Estimates only: a machine-learned model predicted what each named method would give, and no value below is a calculation or measurement. Some random noise has been added.

Applied to the defect in germanium made by adding an interstitial F atom to a monovacancy with four N substituted in its first shell, ML-HSE06 gives the interstitial binding energy (relative to the existing neutral cluster and a distant neutral interstitial, positive if bound) as 1.2 eV.
Applied to the nearest-neighbour configuration of Cl on the As sublattice and the Cu-on-Al substitution in zinc-blende AlAs, ML-HSE06 gives the complex binding energy (sum of the two neutral formation energies minus that of the neutral pair) as 2.7 eV.
Using ML-HSE06, we find that the pairing energy (isolated neutral defects minus neutral pair, positive if bound) for a single Re atom replacing Zr directly beside the Zr_i defect in ZrSiO4 (I41/amd) is about 6.19 eV.
Estimated interfacial work of separation (both surfaces relaxed, impurity retained by the one that binds it more strongly) for calcium hexaboride-type YB6(111) coated with Bi(0001), with H at 1.00 monolayer coverage at the boundary (remark: not checked against measurements) (ML-r2SCAN): 0.01 J/m².
[ML-r2SCAN+rVV10] The relaxed work of separation (cost per unit area of detaching the film, with the impurity on the more favourable face) for Ir(111)/Ta2C(0001) (anti-CdI2 structure) with S at 0.33 monolayer coverage between film and substrate (remark: this method has passed no lab check, and failed one on pairs that react) is 1.7 J/m2.
If ML-r2SCAN is used for Sn at a site normally held by Si where VH2 meets Si(001) (remark: an idealized interface), the resulting interfacial segregation energy is about -0.1 eV.
For the Nb interstitial added to a vacancy decorated with four In on adjacent substitutional sites in silicon, the attachment energy (one extra neutral interstitial joining a neutral cluster, positive if bound) expected from ML-HSE06 is 1.17 eV.
ML-HSE06 defect binding energy (pair and separate parts all uncharged, positive means bound) for the nearest-neighbour configuration of the Mo_Sn substitutional defect and a single Ta atom replacing Sn in rutile SnO2: 1.52 eV.
Method: ML-HSE06; property: defect-pair binding energy (all species neutral, positive for attraction); structure: a pair of adjacent defects in SiGe comprising the Ba_Si substitutional defect and one Au atom in place of a host Ge atom; value: 1.85 eV.
